Surrogate-model predictions

[surrogate r2SCAN+rVV10] Nb3Au(100) on ferroelectric orthorhombic ZrO2(110) (remark: this method failed a lab check: work of separation): W_sep = 2.44 J m-2